Machine-learned estimates follow: all values approximate what the named method would give, and none is a calculation or measurement. Some random noise has been added.

For a complex of Fe in an interstitial position and Cu in an interstitial position (Feᵢ–Cuᵢ) in cubic Y₂O₃, we find the estimated HSE06 binding energy (positive if they attract) (between neutral defects) to be 0.8 eV.
For a-Ta0.6Si0.4O2.3 on Si(001) with one fluorine atom in an interstitial position at the interface (remark: an idealized interface; a learned potential made the glass), we find the estimated r2SCAN energy of segregation (dopant at the optimal interface site minus dopant in the semiconductor) to be about -1.6 eV.
Question: For Si on N's site next to interstitial Ru in wurtzite GaN (P63mc), what is the binding energy of the complex for neutral pair from neutral constituents (isolated defects minus complex) in estimated HSE06? Answer: 3.57 eV.
Applied to substitutional Ru paired with substitutional Ni in diamond cubic Si, estimated HSE06 gives the E_b (neutral defects, positive means attraction) as about 0.4 eV.
For the separation energy per unit area (after relaxation, impurity kept on the side that minimizes the energy) of the Cr(110)/VSi-ended A15-type V3Si(001) junction incorporating an amount of boron equivalent to 0.92 ML (remark: this method has passed no lab check, and failed one on pairs that react), estimated r2SCAN+rVV10 yields 4.9 J/m².
